Surrogate-model predictions

Crystal	Space group	Case	Method	Remark	Transition level above valence band (+1/0) [eV]
4H-silicon carbide	P63mc	Al substitutional on C paired with a Ge substitutional on Si (Al_C–Ge_Si)	estimated HSE	shallow levels aren't counted	0.85